Neural-network predictions for known or invented materials (not calculations):

compound  symmetry  method  surface energy per unit area [J m-2]
Zn3Te2S (001) surface  P2_1  ML-r2SCAN+rVV10  0.4